Surrogate-model predictions for known or invented materials (not first-principles results):

Cu10SiNi7Mo (space group Pmm2) | ML-r2SCAN meta-GGA | unscreened plasma frequency: 3.6 eV
AlRu4Ca5 (space group P-3m1) | ML-r2SCAN meta-GGA | unscreened plasma frequency: 3.1 eV
TaY4N5 (space group I4) | ML-r2SCAN meta-GGA | r2SCAN plasma frequency: 4.6 eV
RhTi4Ge (space group P4/mcc) | ML-r2SCAN meta-GGA | unscreened plasma frequency: 2.2 eV
Bi2NbTi8 (space group C2/m) | ML-r2SCAN meta-GGA | unscreened plasma frequency: 1.3 eV
Pt3Pd2Cu4Sr3 (space group F-43m) | ML-r2SCAN meta-GGA | unscreened plasma frequency: 2.9 eV
AlZnCuFe (space group Pmmm) | ML-r2SCAN meta-GGA | unscreened plasma frequency: 3.9 eV
BiGa4Au (space group C2/m) | ML-r2SCAN meta-GGA | unscreened plasma frequency: 5.7 eV
Ir2FeMg (space group I4/m) | ML-r2SCAN meta-GGA | unscreened plasma frequency: 3.3 eV
Ga2Y5Sr3Ge5 (space group I4/mmm) | ML-r2SCAN meta-GGA | unscreened plasma frequency: 1.7 eV
Zn6Ag6Mg (space group Immm) | ML-r2SCAN meta-GGA | unscreened plasma frequency: 6.2 eV
AuInPd14 (space group P4/mmm) | ML-r2SCAN meta-GGA | unscreened plasma frequency: 5.0 eV
GaMn4Se8 (space group F-43m) | ML-r2SCAN meta-GGA | unscreened plasma frequency: 2.1 eV
Cu2RhY2 (space group C2/m) | ML-r2SCAN meta-GGA | unscreened plasma frequency: 3.2 eV
Mn8WSc3 (space group P1) | ML-r2SCAN, from the Fermi surface | mean free-carrier plasma frequency ωpl: 1.2 eV
Mo4Hf9N (space group P6_3/mmc) | ML-r2SCAN meta-GGA | unscreened plasma frequency: 1.8 eV